{"compound": "P63/mmc Os(0001) on P4/nmm LaCuOS(101)", "method": "ML-r²SCAN+rVV10", "remark": "this method failed a lab check", "work of separation [J m⁻²]": 1.80}
{"compound": "titanium dioxide (100) (P4₂/mnm)/rosiaite-type lead metaantimonate (10-11)", "method": "ML-r²SCAN+rVV10", "remark": "this method failed a lab check", "work of separation [J m⁻²]": 0.92}
{"compound": "cubic thallium bromide (100)/hexagonal molybdenum ditelluride (0001)", "method": "ML-r²SCAN+rVV10", "remark": "this method failed a lab check", "work of separation [J m⁻²]": 0.25}
{"compound": "bcc lithium(111)/tetragonal copper indium diselenide (101), coincidence cell 2", "method": "ML-r²SCAN+rVV10", "remark": "this method failed a lab check", "work of separation [J m⁻²]": 1.85}